Machine-learning estimates, not calculations

delafossite PtCoO2(0001) on cubic CuI(110) | ML-predicted r2SCAN+rVV10 (remark: this method failed a lab check: work of separation) | work of separation 2.24 J/m²
tetragonal TaTe4(100) on cubic SrTiO3(110) | ML-predicted r2SCAN+rVV10 (remark: this method failed a lab check: work of separation) | work of separation 0.33 J/m²
tetragonal Ta3B2(110) on tetragonal Ba3TiS5(001) | ML-predicted r2SCAN+rVV10 (remark: this method failed a lab check: work of separation) | work of separation 1.45 J/m²
Fd-3m TiW(100) [bcc (100)] on Pbam Pb3O4(100) | ML-predicted r2SCAN+rVV10 (remark: this method failed a lab check: work of separation) | work of separation 3.77 J/m²